Surrogate-model predictions

estimated hybrid DFT (HSE06) predicts that Be_In-S_P in zinc-blende indium phosphide [F-43m] has an E_b (energy released on pairing) for Be_In⁻ + S_P⁺ ⇌ (Be_In–S_P)⁰ of 0.43 eV. surrogate hybrid DFT (HSE06) predicts that As on N's site next to Sn on Al's site in wurtzite AlN [P63mc] has an E_b (energy released on pairing) for n-type limit, E_F = E_c of 0.69 eV. surrogate hybrid DFT (HSE06) predicts that C_i-N_i in fluorite calcium fluoride has an E_b (energy released on pairing) for C_i²⁺ + N_i²⁺ ⇌ (C_i–N_i)⁴⁺ of 0.1 eV. estimated hybrid DFT (HSE06) predicts that H_i-Ni_i in monoclinic gallium oxide has an E_b (energy released on pairing) for neutral defects of 0.26 eV.